| crystal | space group | case | theory | isotopically pure lattice thermal conductivity [W/(m K)] |
|---|---|---|---|---|
| Ra2Sr(FeO3)2 | R-3m, #166 | T = 300 K | ML-r2SCAN | 1.67 |
| SnSi2As4 | P-42m, #111 | T = 300 K | ML-r2SCAN | 13.0 |